Output of a DFT surrogate for real and hypothetical materials (not simulated directly)

With ML-r2SCAN, we obtain for amorphous Al91Mg9 oxynitride with 50% N (remark: a learned potential made the glass) a static relative permittivity of 9.5.
With ML-r2SCAN, we obtain for glassy aluminum tantalum zirconium oxide (Ta/(Al+Ta+Zr) = 0.1, Zr/(Al+Ta+Zr) = 0.09) (remark: a learned potential made the glass) a static relative permittivity of 10.9.